Estimates for ideal, clean interfaces

surrogate r2SCAN+rVV10 gives a hexagonal CdSe (112̄0)/pyrochlore Gd₂Ti₂O₇ (100) stack a work of separation of 0.64 J/m².
surrogate r2SCAN+rVV10 predicts that Al (111) bonded to BeAl₂O₄ (100) (remark: this method failed a lab check: a work of adhesion's change between two substrates) has a work of separation of 1.43 J/m².
surrogate r2SCAN+rVV10 gives a rhombohedral RbLuS₂ (101̄4)/hexagonal WSe₂ (0001) stack a work of separation of 0.34 J/m².
surrogate r2SCAN+rVV10 gives a fcc Au (110)/palmierite-type Sr₃V₂O₈ (011̄5) stack (remark: this method failed a lab check: work of separation) a work of separation of 0.76 J/m².
surrogate r2SCAN+rVV10 gives a cubic NiAl (110)/cubic GaP (110) stack (remark: this method failed a lab check: work of separation) a work of separation of 1.47 J/m².
surrogate r2SCAN+rVV10 gives a monoclinic TaS₃ (102̄)/tetragonal TaP (001) stack a work of separation of 2.95 J/m².
surrogate r2SCAN+rVV10 predicts that a cubic CoSi₂ (110)/fcc Al (110) stack has a work of separation of 2.3 J/m².
surrogate r2SCAN+rVV10 gives a cubic LaCd (111)/cubic Ir (111) stack a work of separation of 3.42 J/m².
surrogate r2SCAN+rVV10 predicts that Pnna BiNbO4(100) on P-3m1 MgBe2N2(0001) has a work of separation of 1.11 J/m².
surrogate r2SCAN+rVV10 predicts that Fd-3m YIr2(100) on I4/mcm Zr2Si(101) has a work of separation of 4.46 J/m².
surrogate r2SCAN+rVV10 gives a L12 HfIr₃ (100)/rhombohedral Al₄C₃ (0001) stack (remark: this method failed a lab check: work of separation) a work of separation of 3.34 J/m².